Calculated results with some random noise added

At the approximate HSE level, a nearest-neighbor Va_O–C_Al pair in alpha-aluminum oxide (R-3c) (remark: C_Al–v_O can rearrange into a lower defect) shows a pair binding energy (positive if bound) for EF at midgap of 2.08 eV.
At the approximate HSE level, a nearest-neighbor Sn_Si–Se_Si pair in c-silicon shows a pair binding energy (positive if bound) for EF at the CBM of 0.03 eV.
According to approximate HSE, Al on Ti's site next to La on Sr's site in tetragonal SrTiO3 (I4/mcm) (remark: sensitive to the host's soft mode; the perfect host can distort, which the reference lacks) has a pair binding energy (positive if bound) for neutral pair from neutral constituents of 3.14 eV.
According to approximate HSE, a nearest-neighbor Sn_Ga–As_Ga pair in zinc-blende gallium arsenide has a pair binding energy (positive if bound) for (As_Ga-Sn_Ga)^• from As_Ga^× + Sn_Ga^• of 0.18 eV.